Estimates for ideal, clean interfaces

1. Pt₃Sn(111) on MgF₂(100): ML-estimated r²SCAN+rVV10 (remark: this method failed a lab check: a work of adhesion's change between two substrates) W_sep 0.4 J/m²
2. CuAu(101) on Pd₂Ge(101̄0): ML-estimated r²SCAN+rVV10 W_sep 2.6 J/m²
3. Bi(0001) on LaRu₂(111): ML-estimated r²SCAN+rVV10 W_sep 1.9 J/m²
4. InTe(111) on hexagonal Si₃N₄(101̄0): ML-estimated r²SCAN+rVV10 (remark: this method failed a lab check: work of separation) W_sep 1.6 J/m²
5. Li₃NbO₄(110) on Ag₂SO₄(011): ML-estimated r²SCAN+rVV10 W_sep 0.8 J/m²
6. Nb₃B₂(110) on Cu₃Al(021): ML-estimated r²SCAN+rVV10 W_sep 3.8 J/m²
7. R-3 Mo3Te4(10-11) on P42/mnm Ti2N(110): ML-estimated r²SCAN+rVV10 W_sep 2.5 J/m²
8. Ca(111) on Ti-terminated Ti₂SC(0001): ML-estimated r²SCAN+rVV10 (remark: this method has passed no lab check, and failed one on pairs that react) W_sep 2.1 J/m²
9. AlP(100) on Ba₂MgWO₆(100): ML-estimated r²SCAN+rVV10 W_sep 1.9 J/m²
10. Pnma SrNbO3(010) on Im-3m Cr(100): ML-estimated r²SCAN+rVV10 W_sep 3.6 J/m²